Estimated by a model fitted to DFT

ML-estimated r2SCAN+rVV10 predicts that CuPd(110)/titanium nitride (001) (remark: this method has passed no lab check, and failed one on pairs that react) has a work of separation of 2.22 J/m2.

ML-estimated r2SCAN+rVV10 predicts that magnesium oxide (100) [Fm-3m] with a Ru4Si3(001) [Pnma] overlayer (remark: this method failed a lab check: work of separation) has a work of separation of 0.92 J/m2.

ML-estimated r2SCAN+rVV10 predicts that I4/mcm SrS2(001) on Fm-3m Na2Te(111) has a work of separation of 0.28 J/m2.

ML-estimated r2SCAN+rVV10 gives calcium telluride (100) [Fm-3m] with a Ba3P14(010) [P21/c] overlayer a work of separation of 0.29 J/m2.

ML-estimated r2SCAN+rVV10 gives magnesium titanate (0001) [R-3] with a Ti5Te4(110) [I4/m] overlayer (remark: this method failed a lab check: work of separation) a work of separation of 0.58 J/m2.

ML-estimated r2SCAN+rVV10 gives indium fluoride (10-14) [R-3c] with an YIr2(110) [Fd-3m] overlayer (remark: this method failed a lab check: work of separation) a work of separation of 3.29 J/m2.

ML-estimated r2SCAN+rVV10 predicts that La3TaO7(110) [Cmcm] with a Pt3Te4(0001) [R-3m] overlayer (remark: this method failed a lab check: work of separation) has a work of separation of 0.49 J/m2.

ML-estimated r2SCAN+rVV10 predicts that YMg(110) [Pm-3m] with a molybdenum disilicide (110) [I4/mmm] overlayer has a work of separation of 2.78 J/m2.